We used a machine-learned model to estimate what the named method would give for every value below; these are not calculations or measurements. Some random noise has been added.

Q: What is the surrogate HSE06 binding energy (drop in energy from two distant neutral defects to one neutral pair) for Cr substituting for Cu as a nearest neighbour of an extra Zn atom between lattice sites in Cu2O? A: 1.3 eV.
For the neutral-state binding energy of monolayer WS2 containing a single Nb adatom and Re at a site normally held by W as nearest neighbours, surrogate HSE06 yields 1.73 eV.
The surrogate HSE06 pair binding strength (energy by which the neutral pair lies below its separate neutral constituents) for P substituting for O immediately neighbouring Ge substituting for In in InGaZnO4 (P2/m) is 1.4 eV.
For Sb on the Ge sublattice and one Al atom in an interstitial position on neighbouring sites in quartz-type GeO2, the neutral-pair binding energy expected from surrogate HSE06 is 2.0 eV.
Note that the surrogate HSE06 neutral-state binding energy for the H interstitial and interstitial C on neighbouring sites in 3C-SiC is about 2.27 eV.
The surrogate HSE06 value of the pair dissociation energy (energy needed to split the neutral pair into isolated neutral defects) for the first-neighbour pair formed by an extra Mo atom on the monolayer and an adsorbed F atom in monolayer MoSe2 is 2.5 eV.
What does surrogate HSE06 give for the neutral-state binding energy of the 1NN complex of a single F interstitial with a single Ti interstitial in GaAs? 1.76 eV.
Modelling a pair of adjacent defects in monolayer WS2 comprising one Zn atom adsorbed on the sheet and a single Au adatom with surrogate HSE06, one finds that the pair binding energy (neutral charge states, negative if unbound) is 2.1 eV.
The short answer is that the surrogate HSE06 binding energy (separated minus paired, all defects neutral) for one Sb atom in place of a host S atom immediately neighbouring Hf at a site normally held by Mo in bulk 2H-MoS2 is -0.24 eV.
Within the surrogate HSE06 approximation, the defect-pair binding energy for the nearest-neighbour configuration of an interstitial W atom and one C atom in an interstitial position in cubic BN (remark: all defects neutral) takes the value 4.7 eV.
Method: surrogate HSE06; property: pair binding energy; structure: F at a site normally held by S and an extra O atom between lattice sites in adjacent positions in the bulk 2H-WS2 lattice (remark: all defects neutral); value: 1.3 eV.
We report the surrogate HSE06 neutral complex binding energy for substitutional Ga on the N site and the As_O substitutional defect in adjacent positions in the orthorhombic Si2N2O lattice as 1.7 eV.
For the binding energy (drop in energy from two distant neutral defects to one neutral pair) of Ni on the In sublattice and Cl occupying one P site on neighbouring sites in InP (F-43m), surrogate HSE06 yields 0.81 eV.
The entry for C at a site normally held by As in the first coordination shell of substitutional Ru on the Ga site in InGaAs2 (remark: all defects neutral) records the surrogate HSE06 defect-defect binding energy as about 0.5 eV.
For reference, the surrogate HSE06 association energy (energy released on pairing, with all species neutral) for Ge at a site normally held by C and the Pt-on-C substitution side by side in diamond is -1.2 eV.
The table lists the surrogate HSE06 defect-defect binding energy for a single Ni interstitial in the first coordination shell of Li at an interstitial site in bulk 2H-WSe2 (remark: all defects neutral) as about 0.75 eV.
This section concerns monolayer MoS2 with one C atom adsorbed on the sheet sitting right next to an extra Zn atom on the monolayer, whose defect-pair binding energy (all species neutral, positive for attraction) in surrogate HSE06 is 2.4 eV.
